Surrogate-model predictions

Q: What does ML-predicted r2SCAN+rVV10 give for Pm-3m RuAl(110) on Pnnm FeSe2(010) (remark: this method failed a lab check: work of separation)?
A: The work of interfacial separation is 2.1 J m⁻².

Q: What does ML-predicted r2SCAN+rVV10 give for InSe(0001) [R3m] covered by ZrO2(111) [Fm-3m]?
A: The work of interfacial separation is 0.3 J m⁻².

Q: What does ML-predicted r2SCAN+rVV10 give for HfZrO4(10-2) [P2_1] [ferroelectric hafnia (210)] covered by ThRh3(111) [Pm-3m] (remark: this method failed a lab check: work of separation)?
A: The work of interfacial separation is 1.8 J m⁻².

Task: estimate the ML-predicted r2SCAN+rVV10 result for CdF2(111) [Fm-3m] covered by W(111) [Im-3m] (remark: this method failed a lab check: work of separation).
Answer: work of interfacial separation 1.6 J m⁻²